We used a machine-learned model to estimate what the named method would give for every value below; these are not calculations or measurements. Some random noise has been added.

Note that the estimated HSE06 defect-defect binding energy for the Mn-on-Zn substitution next to a single Sb atom replacing Ga in crystalline InGaZnO4, with Ga and Zn ordered in rows (remark: all defects neutral) is 0.5 eV.
For an interface holding S at an areal density of 5.7 nm^-2 between NiAl(110) and TaB(111) (CrB structure) (remark: not checked against measurements), the work of separation expected from estimated r2SCAN is about 0.4 J/m2.
The interface segregation energy (lowest-energy interface site minus semiconductor bulk site) that estimated r2SCAN assigns to an extra Ru atom between lattice sites where NbIr meets SiGe(001) (remark: an idealized interface) is -2.4 eV.
Here the pair dissociation energy (energy needed to split the neutral pair into isolated neutral defects) for a pair of adjacent defects in germanium comprising the Te-on-Ge substitution and Ga on a host lattice site is given by estimated HSE06 as 2.0 eV.
As for Tl(0001)/MgB2(10-11) (aluminium diboride structure) with S at 1.25 monolayer coverage between film and substrate (remark: not checked against measurements), the relaxed separation work with estimated r2SCAN comes out at about 1.4 J/m².
Next is Bi on a host lattice site at the interface between PtGe2 and Si(001) (remark: an idealized interface), where estimated r2SCAN puts the segregation energy (dopant energy at the best interface site minus that inside the semiconductor) at -1.3 eV.
The value we adopt for the estimated HSE06 pair binding energy (neutral charge states, negative if unbound) of the nearest-neighbour pair of H at a site normally held by Si and Sb at a site normally held by Ge in SiGe (F-43m) is 1.92 eV.
Next is an extra Pd atom on the monolayer as a nearest neighbour of the B adatom in monolayer MoTe2, where estimated HSE06 puts the defect-pair binding energy (all species neutral, positive for attraction) at 1.6 eV.
Estimated r2SCAN+rVV10 | Sn(100)/ZnAl2O4(001) (spinel structure) with 13.8 atoms of B per square nanometre between film and substrate (remark: this method failed a lab check: a work of adhesion's change between two substrates) | relaxed separation work (lower of the values for leaving the impurity on the film or on the substrate) | 0.9 J/m²
In estimated HSE06, the pair dissociation energy (energy needed to split the neutral pair into isolated neutral defects) associated with a defect pair in SiGe (F-43m) with an extra Ta atom between lattice sites next to the In-on-Si substitution is 1.5 eV.
